These calculated values have been blurred a little, so none is exact.

For reference, the approximate r²SCAN activation energy of diffusion for diffusion of aluminum-site rhenium via aluminum vacancies in cubic Al (Fm$\bar{3}$m, No. 225, fcc) (remark: The lowest form has the vacancy as far from the guest as the definition allows, so they may repel, and be kept together only by the definition) is 3.29 eV.
What does approximate r²SCAN give for the activation energy of diffusion of Al migration by the vacancy mechanism in Au (Fm-3m, fcc, on Au's site, paired with a vacancy of Au)? 0.66 eV.
For diffusion of aluminum-site magnesium via aluminum vacancies in cubic Al (Fm$\bar{3}$m, No. 225, fcc), the activation energy of diffusion expected from approximate r²SCAN is 1.19 eV.
This section concerns Sn migration by the vacancy mechanism in Ag (Fm-3m, fcc, on Ag's site, paired with a vacancy of Ag), whose activation energy of diffusion in approximate r²SCAN is about 1.52 eV.
Note on diffusion of iridium-site tantalum via iridium vacancies in cubic Ir (Fm$\bar{3}$m, No. 225, fcc): activation energy of diffusion with approximate r²SCAN is 4.2 eV.
The table lists the approximate r²SCAN activation energy of diffusion for diffusion of molybdenum-site chromium via molybdenum vacancies in cubic Mo (Im$\bar{3}$m, No. 229, bcc) as about 4.4 eV.
With approximate r²SCAN, the activation energy of diffusion for diffusion of platinum-site rhenium via platinum vacancies in cubic Pt (Fm$\bar{3}$m, No. 225, fcc) is about 3.5 eV.
Within the approximate r²SCAN approximation, the activation energy of diffusion for diffusion of cobalt-site silicon via cobalt vacancies in hexagonal Co (P6$_3$/mmc, No. 194, hcp) takes the value about 3.13 eV.
We report the approximate r²SCAN activation energy of diffusion for diffusion of rhodium-site cobalt via rhodium vacancies in cubic Rh (Fm$\bar{3}$m, No. 225, fcc) as 3.7 eV.
Note on vanadium migration by the vacancy mechanism in Ti (P63/mmc, hcp, on Ti's site, paired with a vacancy of Ti) (remark: The search reached its limit of time before it had tried every likely hop, so a lower path is likelier than usual): activation energy of diffusion with approximate r²SCAN is about 2.5 eV.
The predicted activation energy of diffusion for diffusion of ruthenium-site tungsten via ruthenium vacancies in hexagonal Ru (P6$_3$/mmc, No. 194, hcp), using approximate r²SCAN, is about 5.16 eV.
The approximate r²SCAN prediction for the activation energy of diffusion of diffusion of cobalt-site tungsten via cobalt vacancies in hexagonal Co (P6$_3$/mmc, No. 194, hcp) is about 3.08 eV.
If you need the activation energy of diffusion for diffusion of iridium-site germanium via iridium vacancies in cubic Ir (Fm$\bar{3}$m, No. 225, fcc), approximate r²SCAN gives 3.4 eV.
Q: What is the approximate r²SCAN activation energy of diffusion for Zn migration by the vacancy mechanism in Ni (Fm-3m, fcc, on Ni's site, paired with a vacancy of Ni)? A: 2.27 eV.
Approximate r²SCAN predicts the activation energy of diffusion for diffusion of platinum-site zirconium via platinum vacancies in cubic Pt (Fm$\bar{3}$m, No. 225, fcc) to be 2.38 eV.
With exchange and correlation described by approximate r²SCAN, the activation energy of diffusion for diffusion of ruthenium-site tungsten via ruthenium vacancies in hexagonal Ru (P6$_3$/mmc, No. 194, hcp) is 4.8 eV.
With approximate r²SCAN, the activation energy of diffusion for diffusion of tungsten-site magnesium via tungsten vacancies in cubic W (Im$\bar{3}$m, No. 229, bcc) is about 5.4 eV.
